Properties predicted by machine learning for materials that may not exist (not calculations)

Q: What does ML-r2SCAN with HSE06 band edges give for In on Sn's site in Be2SnSiAs4 (I-4) (remark: further charges may be stable)?
A: The acceptor level (0/-) above E<sub>v</sub> is 0.02 eV.

Q: What does ML-HSE06 give for a S monovacancy (VS) in monoclinic LaS<sub>12</sub>Y<sub>7</sub> (C2/c) (remark: further charges may be stable)?
A: The acceptor level (0/-) above E<sub>v</sub> is 2.99 eV.

Task: estimate the ML-r2SCAN+rVV10 with HSE06 band edges result for a Sb-on-Al antisite (SbAl) in orthorhombic AlSb<sub>3</sub>Sr<sub>3</sub> (Cmce) (remark: further charges may be stable).
Answer: acceptor level (0/-) above E<sub>v</sub> 0.92 eV

Task: estimate the ML-HSE06 result for a H interstitial defect (H<sub>i</sub>) in monoclinic N<sub>2</sub>PtS<sub>2</sub> (C2/m) (remark: further charges may be stable).
Answer: acceptor level (0/-) above E<sub>v</sub> 2.13 eV

Task: estimate the ML-r2SCAN with HSE06 band edges result for I substituting for Se (ISe) in monoclinic Ca<sub>6</sub>Ga<sub>4</sub>Se<sub>15</sub>Y<sub>2</sub> (C2) (remark: further charges may be stable).
Answer: acceptor level (0/-) above E<sub>v</sub> 2.54 eV

Task: estimate the ML-r2SCAN with HSE06 band edges result for interstitial O in AlAsO4 (C2221) (remark: further charges may be stable).
Answer: acceptor level (0/-) above E<sub>v</sub> 3.79 eV

Task: estimate the ML-HSE06 result for N substituting for Te (NTe) in tetragonal SrTe<sub>2</sub> (I4/mcm) (remark: further charges may be stable).
Answer: acceptor level (0/-) above E<sub>v</sub> 0.08 eV

Q: What does ML-DD-RSH-CAM give for Ni substituting for Mg (NiMg) in cubic Mg<sub>6</sub>O<sub>8</sub>Ti (Fm-3m) (remark: further charges may be stable)?
A: The acceptor level (0/-) above E<sub>v</sub> is 6.11 eV.

Task: estimate the ML-r2SCAN+rVV10 with HSE06 band edges result for a S monovacancy (VS) in orthorhombic ordered CuTe<sub>0.5</sub>S<sub>1.5</sub> (P2<sub>1</sub>2<sub>1</sub>2) (remark: further charges may be stable).
Answer: acceptor level (0/-) above E<sub>v</sub> 1.11 eV

Q: What does ML-HSE06 give for C on Ag's site in AgPd(CO3)2 (P-1) (remark: further charges may be stable)?
A: The acceptor level (0/-) above E<sub>v</sub> is 1.72 eV.

Q: What does ML-r2SCAN with HSE06 band edges give for Co substituting for Cd (CoCd) in chalcopyrite CdSb<sub>2</sub>Si (remark: further charges may be stable)?
A: The acceptor level (0/-) above E<sub>v</sub> is 0.55 eV.

Q: What does ML-HSE06 give for C substituting for As (CAs) in monoclinic ordered RuAs<sub>0.5</sub>P<sub>1.5</sub> (Pm) (remark: further charges may be stable)?
A: The acceptor level (0/-) above E<sub>v</sub> is 0.20 eV.

Task: estimate the ML-HSE06 result for a Ca-on-Y antisite (CaY) in triclinic CaS<sub>6</sub>Y<sub>3</sub> (P-1) (remark: further charges may be stable).
Answer: acceptor level (0/-) above E<sub>v</sub> 0.31 eV

Q: What does ML-HSE06 give for an In_{Se} center in Cu1 Er2 Ga1 S2 Se2 (P1̄) (remark: further charges may be stable; 4f levels left out)?
A: The acceptor level (0/-) above E<sub>v</sub> is 0.99 eV.

Q: What does ML-HSE06 give for P on Se's site in InGeSe (R-3m) (remark: further charges may be stable)?
A: The acceptor level (0/-) above E<sub>v</sub> is 0.02 eV.

Task: estimate the ML-r2SCAN with HSE06 band edges result for vanadium substituting for Hf in rhombohedral BaGe<sub>3</sub>HfO<sub>9</sub> (R3c) (remark: further charges may be stable).
Answer: acceptor level (0/-) above E<sub>v</sub> 3.58 eV

Q: What does ML-r2SCAN with HSE06 band edges give for Zn vacancy in ZnMnTiO5 (C2/c) (remark: further charges may be stable)?
A: The acceptor level (0/-) above E<sub>v</sub> is 0.99 eV.

Q: What does ML-HSE06 give for N substituting for O (NO) in orthorhombic O<sub>3</sub>SnSr (Pnma) (remark: further charges may be stable)?
A: The acceptor level (0/-) above E<sub>v</sub> is 2.39 eV.

Task: estimate the ML-DD-RSH-CAM result for a Ga-on-Si antisite (GaSi) in monoclinic Ga<sub>2</sub>O<sub>7</sub>Si<sub>2</sub> (C2/c) (remark: further charges may be stable).
Answer: acceptor level (0/-) above E<sub>v</sub> 3.07 eV

Q: What does ML-r2SCAN with HSE06 band edges give for a Ba monovacancy (VBa) in tetragonal Ba<sub>2</sub>H<sub>5</sub>Ir (I4mm) (remark: further charges may be stable)?
A: The acceptor level (0/-) above E<sub>v</sub> is 0.25 eV.

Task: estimate the ML-HSE06 result for Si substituting for P (SiP) in tetragonal P<sub>2</sub>Zn (P4<sub>3</sub>2<sub>1</sub>2) (remark: further charges may be stable).
Answer: acceptor level (0/-) above E<sub>v</sub> 0.81 eV

Q: What does ML-DD-RSH-CAM give for a Sc monovacancy (VSc) in monoclinic PuRb<sub>2</sub>S<sub>4</sub>Sc (P2/m) (remark: further charges may be stable)?
A: The acceptor level (0/-) above E<sub>v</sub> is 1.02 eV.

Q: What does ML-r2SCAN+rVV10 with HSE06 band edges give for Cr vacancy in Mg2Cr2S5 (C2/m) (remark: further charges may be stable)?
A: The acceptor level (0/-) above E<sub>v</sub> is 0.81 eV.

Q: What does ML-r2SCAN with HSE06 band edges give for Te vacancy in Si3Te5Se (Pmn21) (remark: further charges may be stable)?
A: The acceptor level (0/-) above E<sub>v</sub> is 1.16 eV.